Approximate values from a learned model for known or invented materials:

At the ML-r2SCAN meta-GGA level, V<sub>N</sub><sup>0</sup> in Nb<sub>2</sub>BN (space group Cmcm) (N-rich) shows an E<sub>form</sub> of 2.6 eV. At the ML-r²SCAN+rVV10 level, a-Al<sub>2</sub>O<sub>3</sub>–Bi<sub>2</sub>O<sub>3</sub> (96 mol% Al<sub>2</sub>O<sub>3</sub>, 4 mol% Bi<sub>2</sub>O<sub>3</sub>) (remark: a learned potential made the glass) shows a Young's modulus E of 158 GPa. At the ML-r²SCAN with HSE06 band edges level, Mn<sub>Ca</sub> in cotunnite-type CaF<sub>2</sub> (remark: further charges may be stable) shows a (+/0) level relative to the valence band maximum of 4.0 eV. At the ML-r2SCAN meta-GGA level, Be<sub>18</sub>Si<sub>5</sub>C<sub>14</sub> (space group Pm) shows a modulus of elasticity in shear of 203 GPa.